ML estimates for possibly hypothetical materials (not simulated directly):

We ran ML-HSEsol on SiGa₄Te₄ in I4̄, No. 82 and found that its static εr is 12.

When SrMg2Al2N4 in Cm is calculated with ML-r²SCANh, the static εr is 13.

When YSiBO₅ in C2/c, No. 15 is calculated with ML-r²SCAN, the static εr is 11.

When SrZrSn₂O₇ in P2₁/c, No. 14 is calculated with ML-r²SCAN, the static εr is 14.

When KPdF₃ in I4/mcm, No. 140 is calculated with ML-PBEsol+U, the static εr is 6.5.

When K₂NiRh₂O₆ in C2/m, No. 12 is calculated with ML-r²SCAN+U and HSE06, the static εr is 11.

We ran ML-r²SCAN on KNb3Po3O14 in P21/c and found that its static εr is 50.

We ran ML-r²SCAN+U and HSE06 on SrCaCoO4 in P4/mnc and found that its static εr is 24.